Predictions of a model fitted to DFT

ML-r2SCAN+rVV10 run on orthorhombic Ir2Si(001) on tetragonal BaTiO3(110), coincidence cell 2 (remark: this method failed a lab check) finished: work of separation (WoS) = 1.5 J m-2
ML-r2SCAN+rVV10 run on tetragonal Ni3P(110) on tetragonal Y2Ge2O7(001) (remark: this method failed a lab check) finished: work of separation (WoS) = 1.0 J m-2
ML-r2SCAN+rVV10 run on Cmcm ZrGe2(010) on Pnma SrSnO3(010) (remark: this method failed a lab check) finished: work of separation (WoS) = 2.6 J m-2
ML-r2SCAN+rVV10 run on cubic SrSe(100) on tetragonal BaO2(001) (remark: this method failed a lab check) finished: work of separation (WoS) = 0.5 J m-2
ML-r2SCAN+rVV10 run on monoclinic InGa3N4(010) [wurtzite (11-20)] on columbite CaNb2O6(010) (remark: this method failed a lab check) finished: work of separation (WoS) = 2.0 J m-2
ML-r2SCAN+rVV10 run on P21/m ZrS3(001) on C2/m As2Te3(001) (remark: this method failed a lab check) finished: work of separation (WoS) = 0.3 J m-2
ML-r2SCAN+rVV10 run on tetragonal W2B(001) on kesterite Cu2ZnSnS4(001), coincidence cell 2 (remark: this method failed a lab check) finished: work of separation (WoS) = 3.3 J m-2
ML-r2SCAN+rVV10 run on Fd-3m La2Sn2O7(100) on P63/mcm Ti5Si3(10-10) (remark: this method failed a lab check) finished: work of separation (WoS) = 4.1 J m-2
ML-r2SCAN+rVV10 run on cubic RbF(100) on γ-AgI(110) (remark: this method failed a lab check) finished: work of separation (WoS) = 0.2 J m-2
ML-r2SCAN+rVV10 run on tetragonal TiAl(001) on tetragonal BaTiO3(110) (remark: this method failed a lab check) finished: work of separation (WoS) = 2.7 J m-2
ML-r2SCAN+rVV10 run on P42/mnm MgF2(100) on Pm-3m LaAlO3(110) (remark: this method failed a lab check) finished: work of separation (WoS) = 1.7 J m-2
ML-r2SCAN+rVV10 run on orthorhombic Ca3GeO(121) on B2 HoRh(111) (remark: this method failed a lab check) finished: work of separation (WoS) = 2.2 J m-2
ML-r2SCAN+rVV10 run on Pnnm CuSe2(010) on I4/mmm In(101) (remark: this method failed a lab check) finished: work of separation (WoS) = 0.9 J m-2
ML-r2SCAN+rVV10 run on F-43m ZnTe(100) on Pnma Ru4Si3(001) (remark: this method failed a lab check) finished: work of separation (WoS) = 1.7 J m-2
ML-r2SCAN+rVV10 run on perovskite LaLuO3(100) on phase III KNO3(11-20) (remark: this method failed a lab check) finished: work of separation (WoS) = 0.9 J m-2
ML-r2SCAN+rVV10 run on R-3m PdCoO2(0001) on P4/nmm WO3(001) (remark: this method failed a lab check) finished: work of separation (WoS) = 1.8 J m-2
ML-r2SCAN+rVV10 run on Im-3m Li(100) on Cmcm Hf3AlN(021) (remark: this method failed a lab check) finished: work of separation (WoS) = 1.9 J m-2
ML-r2SCAN+rVV10 run on cubic CoSi2(111) on cubic LuS(100) (remark: this method failed a lab check) finished: work of separation (WoS) = 2.2 J m-2
ML-r2SCAN+rVV10 run on I222 Ag2BaSnSe4(010) on P63/mmc WSe2(0001) (remark: this method failed a lab check) finished: work of separation (WoS) = 0.2 J m-2
ML-r2SCAN+rVV10 run on orthorhombic CsO(010) on cubic GaAs(111)B (remark: this method failed a lab check) finished: work of separation (WoS) = 0.8 J m-2
ML-r2SCAN+rVV10 run on cubic LaSn3(110) on orthorhombic SrCaSi(101), coincidence cell 3 (remark: this method failed a lab check) finished: work of separation (WoS) = 1.4 J m-2
ML-r2SCAN+rVV10 run on P63/mmc RhTe(10-10) on Fm-3m LaMg3(100) (remark: this method failed a lab check) finished: work of separation (WoS) = 2.3 J m-2
ML-r2SCAN+rVV10 run on cubic NbN(100) on trigonal CaMg2As2(10-11) (remark: this method failed a lab check) finished: work of separation (WoS) = 0.9 J m-2
ML-r2SCAN+rVV10 run on rhombohedral Sb2Te2Se(0001) on monoclinic ScTaO4(110) (remark: this method failed a lab check) finished: work of separation (WoS) = 0.3 J m-2